Estimates, from a fitted model

Columns: ML-estimated band gap [eV]; ML-estimated melting point [K]
CaBeSO: 4.8, 1769
S0.99Te0.01O2 (Pbca): 3.7, 233
Tb4Ti(OS)4: 1.0, 1914
K6EuTm3H6N6O3: 2.2, 975
PrZnP0.96As0.04O: 2.0, 1888
MgInGaTe4 (I-4): 1.7, 1064
Mg2TlInSe4: 2.0, 1173
DyTeF: 1.6, 1731